Q: What does ML-r2SCAN+rVV10 with HSE06 band edges give for InBN2(100) [Pmc2_1] [wurtzite (11-20)] with a NbPd3(001) overlayer (remark: this method failed a lab check)?
A: The ΦBn is 0.44 eV.

Task: estimate the ML-r2SCAN+rVV10 with HSE06 band edges result for XeF2(101) with a Gd2BiO2(101) overlayer (remark: this method failed a lab check; 4f levels left out).
Answer: ΦBn 0.97 eV

Q: What does ML-r2SCAN+rVV10 with HSE06 band edges give for P21212 Pd7Se4(100) on Fm-3m NaBr(110) (remark: this method failed a lab check)?
A: The ΦBn is 2.37 eV.

Q: What does ML-r2SCAN+rVV10 with HSE06 band edges give for WO3(001) with a LiPd(0001) overlayer (remark: this method failed a lab check)?
A: The ΦBn is -0.91 eV.